NiMg₈As₄Te₈ (space group R-3m) by ML-r2SCAN, quasi-harmonic to first order -> mean linear thermal expansion coefficient at 300 K from r2SCAN 16 10⁻⁶/K
Hf₆PtC₄ (space group C2/m) by ML-r2SCAN, quasi-harmonic to first order -> mean linear thermal expansion coefficient at 300 K from r2SCAN 6 10⁻⁶/K